Within ML-DFT (r2SCAN), columbite MgNb2O6 (010) (from the bulk band edges) is found to have an ionization energy of 7.82 eV.
the Os–3C-SiC(110) interface was studied in ML-DFT (r2SCAN), where its energy per unit interface area equals 2.79 J/m^2.
Within ML-HSE06 + spin-orbit coupling, the Si0.46875Ge0.5Sn0.03125/AlGaAs (43.75% Al) heterojunction grown on Ge(001) (remark: this method failed a lab check) is found to have a valence band offset (Si0.46875Ge0.5Sn0.03125 relative to Al0.4375Ga0.5625As) of 0.50 eV.
AlIn3As3P [Cm] (temperature: 300) was studied in ML-r²SCAN+rVV10, where its mean κ_lat at 300 K with no phonon–isotope scattering (r2SCAN phonon BTE) equals 20.1 W/m-K.